Estimated by a model fitted to DFT

2H-aluminum nitride, Lu–O defect pair (LuAl–ON) by surrogate HSE06 (remark: shallow levels aren't counted) -> E(0/+) - E_VBM 4.89 eV
4H-SiC (P63mc), P on Si's site next to Te on C's site by estimated HSE06 -> complex binding energy for neutral defects (energy cost of separating the pair) 0.9 eV